Estimated by a model fitted to DFT

* cubic scandium(III) oxide, complex of a beryllium-for-scandium substitution and a carbon-for-scandium substitution: ML-HSE06 (remark: shallow levels aren't counted) E_CBM - E(1+/0) 4.49 eV
* α-aluminium oxide, complex of a molybdenum-for-aluminum substitution and the manganese interstitial: ML-predicted HSE06 (remark: shallow levels aren't counted) E(0/1-) - E_VBM 6.16 eV